According to ML-r2SCAN+rVV10, HgAl2Te3S (P1) has an effective mass of holes of 0.7 m_0.
At the ML-r2SCAN+U level, MnCoTePtO<sub>4</sub> (P1) (temperature: 300 K) shows a κ<sub>L</sub> (isotopically pure) of 4 W/(m K).